compound & theory & remark & Schottky barrier height for electrons [eV] \\
\hline
YS in contact with ZnO(000-1) & ML-r2SCAN with HSE06 band edges & this method failed a lab check & 0.14 \\